rhombohedral RbSr4As3 (R-3m, no. 166) by ML-r2SCAN shifted to the HSE06 gap => refractive index along the c axis at 589 nm 3.12
orthorhombic PbMnO(BO3) (Pnma, no. 62) by ML-r2SCAN+U shifted to the HSE06 gap => refractive index along the c axis at 589 nm 2.22
monoclinic BaAg2ZrF8 (Cm, no. 8) by ML-r2SCAN shifted to the HSE06 gap => refractive index along the c axis at 589 nm 1.61
orthorhombic Be7Zn3Si2O14 (I222, no. 23) by ML-r2SCAN shifted to the HSE06 gap => refractive index along the c axis at 589 nm 1.72
hexagonal AcHTe (P-6m2, no. 187) by ML-r2SCAN+rVV10 shifted to the HSE06 gap => refractive index along the c axis at 589 nm 2.89
orthorhombic Mn3NbCo2Br12 (P212121, no. 19) by ML-r2SCAN+U+rVV10 shifted to the HSE06 gap => refractive index along the c axis at 589 nm 2.17
TlCaSI (R3m) by ML-r2SCAN shifted to the HSE06 gap+SOC => refractive index along the c axis at 589 nm 2.47
orthorhombic Sr2BiInO5 (Cmc21, no. 36) by ML-r2SCAN shifted to the HSE06 gap+SOC => refractive index along the c axis at 589 nm 2.22
tetragonal Mg3ZnCd4Cl16 (I41/a, no. 88) by ML-r2SCAN+rVV10 shifted to the HSE06 gap => refractive index along the c axis at 589 nm 1.79
hexagonal Sn3SiO8 (P63/m, no. 176) by ML-r2SCAN shifted to the HSE06 gap => refractive index along the c axis at 589 nm 1.90
rhombohedral SrZrN2 (R-3m, no. 166) by ML-r2SCAN shifted to the HSE06 gap => refractive index along the c axis at 589 nm 3.21
tetragonal Li2AcAlS4 (I-42m, no. 121) by ML-r2SCAN+rVV10 shifted to the HSE06 gap => refractive index along the c axis at 589 nm 2.29
monoclinic LiUAsO6 (P21/c, no. 14) by ML-r2SCAN shifted to the HSE06 gap => refractive index along the c axis at 589 nm 1.87
orthorhombic germanium(II) telluride (Pmmn, no. 59) by ML-r2SCAN+rVV10 shifted to the HSE06 gap => refractive index along the c axis at 589 nm 4.75
SrYAuTe2Se (Cmcm) by ML-r2SCAN+rVV10 shifted to the HSE06 gap => refractive index along the c axis at 589 nm 3.47
VCu4PO9 (Pnma) by ML-r2SCAN shifted to the HSE06 gap => refractive index along the c axis at 589 nm 2.15
Ra5In4Te4Se7 (Imm2) by ML-r2SCAN+rVV10 shifted to the HSE06 gap => refractive index along the c axis at 589 nm 2.80
Ce2(CN2)N2 (P-3m1) by ML-r2SCAN shifted to the HSE06 gap => refractive index along the c axis at 589 nm 3.46
orthorhombic Ra(H2PO2)2 (Ccce, no. 68) by ML-r2SCAN+rVV10 shifted to the HSE06 gap => refractive index along the c axis at 589 nm 1.65
orthorhombic Ca5In2Sb6 (Pbam, no. 55) by ML-r2SCAN+rVV10 shifted to the HSE06 gap => refractive index along the c axis at 589 nm 4.28
Be4ZnSe5 (R3m) by ML-r2SCAN+rVV10 shifted to the HSE06 gap => refractive index along the c axis at 589 nm 2.46
tetragonal AlCrPtO5 (P-4m2, no. 115) by ML-r2SCAN+U shifted to the HSE06 gap => refractive index along the c axis at 589 nm 2.32
NiRh2VO6 (R3) by ML-r2SCAN+U shifted to the HSE06 gap => refractive index along the c axis at 589 nm 3.35
InSbCl6 (P3) by ML-r2SCAN+rVV10 shifted to the HSE06 gap => refractive index along the c axis at 589 nm 2.05